Surrogate-model predictions

zinc-blende GaAs (F-43m), Sn on Ga's site next to interstitial Li by ML-estimated DFT-HSE06 → pair binding energy (positive if bound) for (Sn_Ga-Li_i)^{0} from Sn_Ga^{+} + Li_i^{+} + 2 e⁻ -0.05 eV
Si2N2O (Cmc21), Be on Si's site next to interstitial Be by surrogate DFT-HSE06 (remark: shallow levels aren't counted) → (0/+) charge transition level above the VBM 0.87 eV
zinc-blende InP (F-43m), Mo on In's site next to a vacancy of In by ML-DFT-HSE06 (remark: shallow levels aren't counted) → (0/+) charge transition level above the VBM 0.26 eV
monoclinic HfO2 (P2_1/c), Ba–Na defect pair (Ba_Hf–Na_Hf) by ML-predicted DFT-HSE06 (remark: shallow levels aren't counted) → (−/0) charge transition level above the VBM 0.9 eV
YOF (R-3m), Si migration by the interstitial mechanism, rhombohedral, charge 0 by estimated DFT-HSE06 → migration barrier 1.32 eV
zircon-type HfO4Si, As–Ti defect pair (As_Si–Ti_Si) by ML-estimated DFT-HSE06 (remark: shallow levels aren't counted) → (2−/−) charge transition level below the CBM 2.16 eV
HfZrO4 (Pc), Ag on Zr's site next to Na on Zr's site, an ordered alloy by ML-predicted DFT-HSE06 (remark: shallow levels aren't counted) → (6−/5−) charge transition level above the VBM 2.49 eV
wurtzite GaN (P63mc), Fe on Ga's site next to Y on Ga's site by surrogate DFT-HSE06 → pair binding energy (positive if bound) for Fermi energy at mid-gap 0.07 eV
C (Fd-3m), Be on C's site next to interstitial Ni by ML-predicted DFT-HSE06 (remark: shallow levels aren't counted) → (0/+) charge transition level above the VBM 0.89 eV
cuprite Cu2O, interstitial P (P_i) diffusion, 3+ charge state by surrogate DFT-HSE06 → migration barrier 1.01 eV
Si-I, Ag–Au defect pair (Ag_Si–Au_Si) by surrogate DFT-HSE06 → pair binding energy (positive if bound) for (Ag_Si-Au_Si)^{-} from Ag_Si^{0} + Au_Si^{-} 1.71 eV
tetragonal O2Zr, diffusion of the As_O-v_O complex, 1+ charge state by ML-estimated DFT-r2SCAN → migration barrier 2.08 eV
β-N4Si3, P–P defect pair (P_N–P_N) by ML-DFT-HSE06 (remark: shallow levels aren't counted) → (2−/0) charge transition level above the VBM 5.02 eV
α-quartz O2Si, C–Li defect pair (C_O–Li_i) by ML-estimated DFT-HSE06 → pair binding energy (positive if bound) for Fermi energy at the conduction band edge 1.07 eV
4H-SiC (P63mc), As on Si's site next to Pt on Si's site by ML-estimated DFT-HSE06 → pair binding energy (positive if bound) for Fermi energy at the conduction band edge 1.15 eV
rhombohedral perovskite AlLaO3, Cd–Co defect pair (Cd_Al–Co_i) by ML-estimated DFT-HSE06 → pair binding energy (positive if bound) for neutral pair from neutral constituents 4.17 eV
β-Ga2O3, diffusion of the Br_O-v_O complex, 3+ charge state by ML-estimated DFT-r2SCAN → migration barrier 2.11 eV
ceria (CeO2) (Fm-3m), Ca–Zn defect pair (Ca_Ce–Zn_Ce) by surrogate DFT-HSE06 → pair binding energy (positive if bound) for (Ca_Ce-Zn_Ce)^{0} from Ca_Ce^{0} + Zn_Ce^{0} 1.13 eV
α-Al2O3 (R-3c), Lu–Sc defect pair (Lu_Al–Sc_Al) by surrogate DFT-HSE06 (remark: shallow levels aren't counted) → (+/2+) charge transition level above the VBM 0.03 eV
InGaZnO4 (P2/m), Fe migration by the interstitial mechanism, ordered crystalline, charge +1 by ML-predicted DFT-r2SCAN → migration barrier 0.38 eV
wurtzite ZnO (P63mc), C on Zn's site next to Ga on Zn's site by ML-estimated DFT-HSE06 → pair binding energy (positive if bound) for Fermi energy at mid-gap -0.65 eV
h-BN (P63/mmc), Be on B's site next to W on B's site by ML-DFT-HSE06 → pair binding energy (positive if bound) for Fermi energy at mid-gap 1.23 eV
CaF2 (Fm-3m), Y on Ca's site next to interstitial Mn by ML-DFT-HSE06 → pair binding energy (positive if bound) for (Y_Ca-Mn_i)^{3+} from Y_Ca^{+} + Mn_i^{2+} -0.83 eV
CuAu-type In0.5Ga0.5As, B–Ge defect pair (B_Ga–Ge_Ga), long-range-ordered alloy by ML-predicted DFT-HSE06 → pair binding energy (positive if bound) for (B_Ga-Ge_Ga)^{+} from B_Ga^{0} + Ge_Ga^{+} -0.03 eV